Surrogate-model predictions

At the surrogate r2SCAN+rVV10 level, LuMg(110) on top of HfSiO₄(101) (remark: this method failed a lab check: work of separation) shows a W_sep of 2.21 J m-2.
According to surrogate r2SCAN+rVV10, InSe(0001) (P6₃/mmc) on top of LiH(100) has a W_sep of 0.27 J m-2.
According to surrogate r2SCAN+rVV10, the interface between Pt(111) and cubic perovskite-type KMgF₃(110) (remark: this method failed a lab check: a work of adhesion's change between two substrates) has a W_sep of 0.52 J m-2.
According to surrogate r2SCAN+rVV10, NiSb₂(110) on top of tetragonal ZrO₂(001) (remark: this method failed a lab check: work of separation) has a W_sep of 0.76 J m-2.
At the surrogate r2SCAN+rVV10 level, P-62m TaN(11-20) on Pm-3m HfRu(100) shows a W_sep of 4.63 J m-2.
According to surrogate r2SCAN+rVV10, P-6m2 WC(10-10) on I-42d MgGeAs2(110) (remark: this method failed a lab check: work of separation) has a W_sep of 1.64 J m-2.
According to surrogate r2SCAN+rVV10, YZn(100) on top of Co₂AlSi₂(112̄0) has a W_sep of 2.98 J m-2.
At the surrogate r2SCAN+rVV10 level, Sb₂Te(0001) on top of InTe(111) shows a W_sep of 0.75 J m-2.